Estimates from a network trained on simulations for real and hypothetical materials (not calculations):

crystal & symmetry & method & result \\
\hline
LaTl$_3$ & Pm$\bar{3}$m, cubic & ML-DFT (r2SCAN) & absorption of a small sphere in water (400 to 700 nm) 21 μm²/μm³ \\
SrLa$_4$Y$_4$Mg$_3$P$_4$ & P3m1, trigonal & ML-DFT (r2SCAN) & rms Fermi velocity 2.3 ×10⁵ m/s \\
Y$_8$Rh$_2$N & C2/m, monoclinic & ML-r²SCAN+rVV10 & absorption of a small sphere in water (700 to 1350 nm) 7.0 μm²/μm³ \\
Mg7(HSbO4)4(SbO4)2 & P-31m & ML-DFT (r2SCAN) & density 4.8 g/cm³ \\